Machine-learning estimates, not calculations

[surrogate HSE06] β-Ga2O3, substitutional N on the O sublattice paired with an Y atom occupying a Ga site (remark: shallow levels aren't counted): +4/+2 level relative to the VBM = 0.78 eV
[surrogate HSE06] 4H-SiC in P63mc, B on the Si sublattice and the Pt_C substitutional defect side by side (remark: shallow levels aren't counted): transition level above valence band (+3/+1) = 0.46 eV
[estimated HSE06] monoclinic HfO2, nearest-neighbour configuration of Mn occupying one Hf site and Mg occupying one Hf site (remark: shallow levels aren't counted): transition level above valence band (+1/0) = 0.96 eV
[ML-predicted HSE06] theta-Al2O3 in C2/m, complex of a N_O substitution and S at an O site (remark: shallow levels aren't counted): ε(+3/+2) referenced to the valence band edge = 0.86 eV